Task: estimate the ML-r2SCAN result for a (102)-oriented tetragonal SnIn2CdAs4 surface in I-42m.
Answer: VBM depth below vacuum 5.07 eV

Q: What does ML-r²SCAN+rVV10 give for a (10-14)-oriented rhombohedral PuYTb2Cs3Br15 surface in R-3c (remark: 4f levels left out)?
A: The VBM depth below vacuum is 5.65 eV.

Task: estimate the ML-r²SCAN+U result for a (100)-oriented tetragonal SnNi3O4 surface in I4/mmm.
Answer: VBM depth below vacuum 4.36 eV

Q: What does ML-r2SCAN give for the (211) surface of CdI2 in Pbca?
A: The VBM depth below vacuum is 6.49 eV.

Task: estimate the ML-r²SCAN+U result for a (100)-oriented cubic Mn3ZnCuLiO8 surface in P2_13.
Answer: VBM depth below vacuum 5.56 eV

Q: What does ML-r²SCAN+rVV10 give for a (1-11)-oriented triclinic C16H17ClO4 surface in P-1?
A: The VBM depth below vacuum is 5.63 eV.

Task: estimate the ML-r2SCAN result for a (001)-oriented monoclinic CuSrSiO4 surface in P2_1/c.
Answer: VBM depth below vacuum 4.68 eV

Q: What does ML-r²SCAN+U give for a (021)-oriented monoclinic In3YO6 surface in C2?
A: The VBM depth below vacuum is 6.04 eV.

Q: What does ML-r²SCAN+rVV10 give for a (40-41)-oriented rhombohedral PtSnO3 surface in R-3?
A: The VBM depth below vacuum is 5.45 eV.

Q: What does ML-r²SCAN+rVV10 give for a (10-1)-oriented monoclinic ThAu2Ba2Te5 surface in C2/m?
A: The VBM depth below vacuum is 4.87 eV.

Q: What does ML-r²SCAN+rVV10 give for a (100)-oriented cubic Fe2Zn3Se6 surface in I-43m?
A: The VBM depth below vacuum is 5.83 eV.

Task: estimate the ML-PBEsol result for the (101) surface of LaAs2 in P21/c.
Answer: VBM depth below vacuum 3.89 eV

Task: estimate the ML-r2SCAN result for a (001)-oriented orthorhombic Mg2Cu6Au2Na2As4S13 surface in I222.
Answer: VBM depth below vacuum 5.06 eV

Task: estimate the ML-r2SCAN result for a (101)-oriented rhombohedral CoCu3O4 surface in R-3m.
Answer: VBM depth below vacuum 4.92 eV

Task: estimate the ML-r2SCAN result for a (100)-oriented monoclinic Ti4Rb2O9 surface in C2/m.
Answer: VBM depth below vacuum 4.21 eV

Task: estimate the ML-r2SCAN result for a (0001)-oriented trigonal Nb2YFr3O8 surface in P-3m1.
Answer: VBM depth below vacuum 5.89 eV